## lanthanum fluoride selenide (P6_3/mmc), La monovacancy, in the growth regime where the defect forms most readily
ML-r²SCAN with HSE06 band edges results
remark: further charges may be stable
formation energy (EF = Eg/2): 3.01 eV

## BaCa2Te3 (P-3m1), Ba-on-Ca antisite defect, in the growth regime where the defect forms most readily
ML-r²SCAN+rVV10 with HSE06 band edges results
remark: further charges may be stable
formation energy (EF = Eg/2): 0.29 eV

## P2Se3 (P21/c), As on P's site, in the growth that favours it most
ML-r²SCAN+rVV10 with HSE06 band edges results
remark: further charges may be stable
formation energy (EF = Eg/2): 0.07 eV

## MgCdGe2As4 (I-4), Fe interstitial defect
an ML model of the study of a defect (r²SCAN+rVV10, against HSE06's band edges) results
remark: further charges may be stable
ΔHf of the defect at EF = E_VBM + Eg/2 in its most favorable growth limit: 2.26 eV